Estimated by a model fitted to DFT

We ran ML-estimated r²SCAN+rVV10 on P-31c Ti6O(10-10) on C2/c LiTa3O8(010) (remark: this method failed a lab check: work of separation) and found that its interface separation energy is 3.09 J/m2. When LaH2 (111) on top of MoGe2 (001) is calculated with ML-estimated r²SCAN+rVV10, the interface separation energy is 2.3 J/m2. We ran ML-estimated r²SCAN+rVV10 on GeS (001) on top of PbSb2O6 (10-12) and found that its interface separation energy is 0.9 J/m2. We ran ML-estimated r²SCAN+rVV10 on V6Si5 (010) on top of Hf (10-11) and found that its interface separation energy is 4.32 J/m2. We ran ML-estimated r²SCAN+rVV10 on Rh (111) on top of Pd5B2 (201) and found that its interface separation energy is 3.78 J/m2. We ran ML-estimated r²SCAN+rVV10 on Nb2AlC (10-10) on top of AlP (110) (remark: this method failed a lab check: work of separation) and found that its interface separation energy is 1.26 J/m2. We ran ML-estimated r²SCAN+rVV10 on Pd3B (010) on top of Co2Si (001) and found that its interface separation energy is 3.23 J/m2. When RhTe (10-10) on top of cubic CdS (100) is calculated with ML-estimated r²SCAN+rVV10 (remark: this method failed a lab check: work of separation), the interface separation energy is 0.97 J/m2. We ran ML-estimated r²SCAN+rVV10 on C2/m Lu2Si2O7(110) on P-3m1 SnS2(0001) and found that its interface separation energy is 0.25 J/m2. When the Ca-terminated CaTiO3 (010) (orthorhombic perovskite structure)–Hf (0001) interface is calculated with ML-estimated r²SCAN+rVV10 (remark: this method failed a lab check: a work of adhesion's change between two substrates), the work of interfacial separation per unit area is 1.56 J/m2. When Ti(0001) on Li2O(110) (antifluorite structure) is calculated with ML-estimated r²SCAN+rVV10 (remark: this method failed a lab check: a work of adhesion's change between two substrates), the work of interfacial separation per unit area is 2.2 J/m2. When PdTe (10-10) on top of Ba2ZnSb2 (010) is calculated with ML-estimated r²SCAN+rVV10 (remark: this method failed a lab check: work of separation), the interface separation energy is 0.71 J/m2. We ran ML-estimated r²SCAN+rVV10 on the ZrSiO4 (100) (zircon structure)–Ni (111) interface (remark: this method failed a lab check: a work of adhesion's change between two substrates) and found that its work of interfacial separation per unit area is 1.14 J/m2. We ran ML-estimated r²SCAN+rVV10 on Ac (110) on top of Ga2Se3 (010) (remark: this method failed a lab check: work of separation) and found that its interface separation energy is 2.49 J/m2. When Pm-3n Nb3Sn(111) on P63/mmc Zr(0001) is calculated with ML-estimated r²SCAN+rVV10, the interface separation energy is 3.49 J/m2. We ran ML-estimated r²SCAN+rVV10 on Ta3AlC2 (0001) on top of TmTl (100) and found that its interface separation energy is 3.42 J/m2.